Rough figures, taken from calculations and perturbed at random

At the approximate HSE06 level, the F_O-N_O pair in polar orthorhombic HfO2 shows a binding energy (positive if they attract) (between neutral defects) of 3.84 eV.